# Output of a DFT surrogate for possibly hypothetical materials

Formula & Space group & System & Method & Remark & Result \\
\hline
NbZn3 in contact with CdSe(0001) & - & - & ML-r2SCAN & - & interface energy 0.65 J/m² \\
BaAg2AuZn & No. 44 & - & ML-r2SCAN & - & ω_p 4.85 eV \\
CuAg6PbCl9 & No. 160 & - & ML-r2SCAN+rVV10 & - & estimated VBM–CBM gap 1.28 eV \\
C6H4CdNO5P & P21/c & (11-1) surface, from the bulk band edges & ML-r2SCAN & - & ionization potential (IP) 6.83 eV \\
Ta2MnPd8 & No. 12 & - & ML-r2SCAN & - & shear modulus 68 GPa \\
monolayer SnSe on Al(110) & - & - & ML-r2SCAN+rVV10 & - & rigid work of separation 1.04 J/m² \\
glassy Te48As37Se15 & - & - & ML-HSE06 & a learned potential made the glass & estimated electronic gap not counting tail states 1.46 eV \\
1L-PtS2 on a Ru(11-20) electrode & - & - & ML-r2SCAN+rVV10 & - & rigid work of separation 4.72 J/m² \\
GaSb/Al0.9375In0.0625As heterojunction, strained to InP (001) & - & - & ML-HSE06 + SOC & this method failed a lab check & VBM of the first layer relative to the second layer 1.26 eV \\
La2Ag2O2TeSe & No. 99 & As dopant on an O site, defect formation energy minimized over growth conditions & ML-r2SCAN with HSE06 band edges & further charges may be stable & defect formation energy with E_F halfway between the VBM and CBM 3.65 eV \\
NaMg2TlBr3Cl3 & P31m & - & ML-r2SCAN+rVV10 & - & shear modulus 10.8 GPa \\
largely disordered BeHf/Al2O3 gate stack & - & - & ML-r2SCAN & a learned potential made the glass & unrelaxed work of adhesion 4.11 J/m² \\